Estimates from a network trained on simulations for real and hypothetical materials (not simulated directly):

| compound | symmetry | system | functional | remark | result |
|---|---|---|---|---|---|
| In<sub>4</sub>OsRuBr<sub>4</sub>F<sub>8</sub> | P-62m, no. 189 | - | ML-DFT (r2SCAN) | - | hole mass 5.7 m_e |
| a-(Si<sub>0.8</sub>Ti<sub>0.2</sub>)O<sub>2</sub> | - | - | ML-DFT (r2SCAN) | a learned potential made the glass | predicted gap with tail states 3.79 eV |
| In0.3125Al0.6875As0.3125P0.6875/Al0.0625Ga0.9375As0.75Sb0.25 on AlAs0.9375P0.0625(001) | - | - | ML-HSE06 + SOC | this method failed a lab check | electron barrier from the first layer into the second 0.00 eV |
| Sc(NO<sub>3</sub>)<sub>3</sub> | I4<sub>1</sub>/a, no. 88 | - | ML-DFT (r2SCAN) | - | electron effective mass 4.5 m_e |
| junction between La<sub>0.5</sub>Y<sub>0.5</sub>Sc<sub>0.25</sub>In<sub>0.75</sub>O<sub>3</sub> and SrHfO<sub>3</sub> on a (001) Ca<sub>0.5</sub>Pb<sub>0.5</sub>HfO<sub>3</sub> substrate | - | - | an ML model of a dielectric-dependent hybrid + SOC | this method failed a lab check | hole barrier from the first layer into the second 0.66 eV |
| a-Al-Si-Ta-O (cation ratio Al:Si:Ta = 48:41:11) | - | - | ML-DFT (r2SCAN) | a learned potential made the glass | predicted gap with tail states 4.02 eV |
| β-Al1.5In0.5O3/β-AlGaO3 on β-Al0.75Ga1.25O3(010) | - | - | an ML model of a dielectric-dependent hybrid + SOC | this method failed a lab check | electron barrier from the first layer into the second 0.38 eV |
| Sc<sub>3</sub>NS<sub>3</sub> | Pnma, no. 62 | (001)-oriented surface, from the bulk band edges | ML-hybrid DFT (HSE06) | - | ionization potential 6.51 eV |
| tetragonal LaCuOSe(102) covered by hexagonal AuSn(10-11), fit 3 | - | - | ML-r2SCAN+rVV10 | this method failed a lab check | work of separation 0.95 J/m² |
| AgGaSiS<sub>4</sub> | I-4, no. 82 | Sr substituting for Ag (SrAg), growth conditions giving the lowest defect formation energy | ML-r2SCAN with HSE06 band edges | further charges may be stable | formation energy with Fermi level in mid gap 1.59 eV |
| amorphous Hf69N25H6 at 2.344 g/cm³ | - | - | ML-r2SCAN+rVV10 | a learned potential made the glass | formation energy -0.82 eV/atom |
| Pt(001) on TiSi-ended Ti5Si3(10−11) (Mn5Si3 structure) | - | - | ML-r2SCAN+rVV10 | this method failed a lab check | work of separation 5.31 J/m² |
| CsHoCdTe<sub>3</sub> | Cmcm, no. 63 | - | ML-r2SCAN+rVV10 | 4f levels left out | predicted band gap 1.88 eV |
| LiZr2N3 | Immm | - | ML-r2SCAN, quasi-harmonic to first order | - | mean linear thermal expansion at 300 K by r2SCAN 10.5 10⁻⁶/K |
| ScInP2 | Pna21 | - | ML-r2SCAN+rVV10 | - | bulk modulus 67 GPa |
| cubic MgS(100) covered by hexagonal La(0001) | - | - | ML-r2SCAN+rVV10 | this method failed a lab check | work of separation 1.02 J/m² |
| ZnGa<sub>2</sub>SiAs<sub>4</sub> | I-42m, no. 121 | P substituting for Si (PSi) | ML-r2SCAN with HSE06 band edges | further charges may be stable | transition level above valence band (+1/0) 1.33 eV |
| AgMg(110) coating on YF<sub>3</sub>(111) | - | - | ML-r2SCAN+rVV10 | this method failed a lab check | work of separation 0.76 J/m² |
| KAgNb<sub>4</sub>P<sub>2</sub>S<sub>20</sub> | P1, no. 1 | - | ML-HSEsol | - | static dielectric constant 7.8 |
| amorphous Ta73Zr18Nb9 oxide | - | - | ML-r2SCAN+rVV10 | a learned potential made the glass | Young's modulus 95 GPa |
| C<sub>16</sub>H<sub>17</sub>NO<sub>2</sub>S | P2<sub>1</sub>, no. 4 | - | ML-r2SCAN+rVV10 | - | formation energy -0.12 eV/atom |
| TaNiWSe<sub>4</sub> | P-3m1, no. 164 | - | ML-hybrid DFT (HSE06) | - | predicted band gap 0.00 eV |
| La<sub>3</sub>BeAlS<sub>7</sub> | P6<sub>3</sub>, no. 173 | Ce substituting for Al (CeAl) | ML-hybrid DFT (HSE06) | further charges may be stable | transition level above valence band (0/-1) 2.38 eV |
| In<sub>2</sub>AsS<sub>2</sub> | C2/m, no. 12 | - | ML-HSE06 with spin-orbit coupling | - | predicted band gap 0.98 eV |